Estimated by a model fitted to DFT

When an extra N atom between lattice sites with one N atom in place of a host O atom as its nearest neighbour in wurtzite ZnO is calculated with ML-predicted HSE06, the energy lowering upon pairing, N_O(0) + N_i(0) → N_O–N_i(0) is 1.48 eV.

When a complex of substitutional chlorine on the nitrogen sublattice and a Ti_Al substitution in wurtzite AlN (space group P63mc) is calculated with surrogate HSE06, the fixed-charge binding energy (q = +1) is 1.76 eV.

We ran estimated HSE06 on a F_P substitution paired with a vacancy on the Ga site in zinc-blende GaP and found that its complex binding energy with E_F at the conduction band's bottom is 1 eV.

We ran surrogate HSE06 on an extra Na atom between lattice sites directly beside the Al_Si substitutional defect in silicon and found that its charge-neutral pair binding energy is 1.71 eV.

We ran surrogate HSE06 on In on Hf's site next to interstitial Mn in monoclinic HfO2 and found that its energy gain upon In_Hf(-1) + Mn_i(+3) → In_Hf–Mn_i(+2) is 1.13 eV.

We ran estimated HSE06 on a complex of a Li atom occupying an Al site and Si on the Al site in α-Al2O3 and found that its binding energy (positive if they attract) (Li_Al(-2) + Si_Al(+1) → Li_Al–Si_Al(-1)) is 1.14 eV.

When the Ca_Ga-Ti_Ga complex in zinc-blende GaSb (space group F-43m) is calculated with ML-HSE06, the binding energy (positive if they attract) (Fermi level at the conduction band's bottom) is 0.28 eV.

When the Li_i-Li_i pair in bixbyite Y2O3 is calculated with surrogate HSE06, the fixed-charge binding energy for Li_i(+1) + Li_i(+1) → Li_i–Li_i(+2) is -0.19 eV.